Surrogate-model predictions

ML-estimated r2SCAN+rVV10 run on face-centered cubic Ag(110)/delafossite PtCoO2(01-12) junction finished: work of separation = 1.64 J/m²
ML-estimated r2SCAN+rVV10 run on Fm-3m K2PtCl6(100) on P41212 SiO2(001) finished: work of separation = 1.23 J/m²
ML-estimated r2SCAN+rVV10 run on Fd-3m YNi2(100) on Fm-3m ScB12(100) finished: work of separation = 4.17 J/m²
ML-estimated r2SCAN+rVV10 run on P63/mmc Cd(0001) on Ima2 Ba2In2O5(100) (remark: this method failed a lab check: work of separation) finished: work of separation = 1.78 J/m²
ML-estimated r2SCAN+rVV10 run on face-centered cubic Pd(111)/hexagonal WN(10-10) junction finished: work of separation = 2.42 J/m²
ML-estimated r2SCAN+rVV10 run on Sr(111) on Ti2N(101) (anti-rutile structure) (remark: this method has passed no lab check, and failed one on pairs that react) finished: work of separation = 1.48 J/m²
ML-estimated r2SCAN+rVV10 run on L21 Co2MnSn(100)/β-MoTe2(001) junction finished: work of separation = 1.77 J/m²
ML-estimated r2SCAN+rVV10 run on tetragonal MnPd(001)/trigonal Pr2O3(0001) junction (remark: this method failed a lab check: work of separation) finished: work of separation = 1.65 J/m²
ML-estimated r2SCAN+rVV10 run on Cd(0001) in contact with Sc2O3(110) (remark: this method failed a lab check: a work of adhesion's change between two substrates) finished: work of separation = 0.67 J/m²
ML-estimated r2SCAN+rVV10 run on α-GaF3(01-12)/t-HfO2(001) junction finished: work of separation = 2.04 J/m²
ML-estimated r2SCAN+rVV10 run on tetragonal MoO2(100)/body-centered cubic Li(111) junction finished: work of separation = 2.24 J/m²
ML-estimated r2SCAN+rVV10 run on orthorhombic Ir2Si(001)/CsCl-type VTc(100) junction finished: work of separation = 5.19 J/m²
ML-estimated r2SCAN+rVV10 run on cubic ScAl3(111)/rhombohedral Th3N4(0001) junction (remark: this method failed a lab check: work of separation) finished: work of separation = 1.52 J/m²
ML-estimated r2SCAN+rVV10 run on hexagonal NbB2(0001)/body-centered cubic K(100) junction finished: work of separation = 1.46 J/m²
ML-estimated r2SCAN+rVV10 run on I4/mcm CoSn2(110) on P4/nmm SnO(001) (remark: this method failed a lab check: work of separation) finished: work of separation = 0.52 J/m²
ML-estimated r2SCAN+rVV10 run on I4/mmm Dy2O2Te(103) on R-3m SnSb2Te4(0001) finished: work of separation = 0.34 J/m²
ML-estimated r2SCAN+rVV10 run on bcc Cr(110)/tetragonal Zr3Te(110) junction finished: work of separation = 3.59 J/m²
ML-estimated r2SCAN+rVV10 run on hexagonal WN(10-12)/hexagonal MoS2(0001) junction (remark: this method failed a lab check: work of separation) finished: work of separation = 1.57 J/m²
ML-estimated r2SCAN+rVV10 run on delafossite PtCoO2(11-20)/tetragonal Zr3GeO8(103) junction (remark: this method failed a lab check: work of separation) finished: work of separation = 2.05 J/m²
ML-estimated r2SCAN+rVV10 run on orthorhombic ZnSb(100)/tetragonal Cu2CdSnS4(001) junction finished: work of separation = 0.44 J/m²
ML-estimated r2SCAN+rVV10 run on Fd-3m NdPt2(100) on F-43m BN(100) (remark: this method failed a lab check: work of separation) finished: work of separation = 3.04 J/m²
ML-estimated r2SCAN+rVV10 run on tetragonal VNi3(001)/orthorhombic Sr3GeO(010) junction (remark: this method failed a lab check: work of separation) finished: work of separation = 1.78 J/m²
ML-estimated r2SCAN+rVV10 run on orthorhombic MoGe2(001)/cubic ErSb(100) junction finished: work of separation = 1.81 J/m²
ML-estimated r2SCAN+rVV10 run on hexagonal Ti(10-10)/orthorhombic Ca2Si(100) junction (remark: this method failed a lab check: work of separation) finished: work of separation = 2.13 J/m²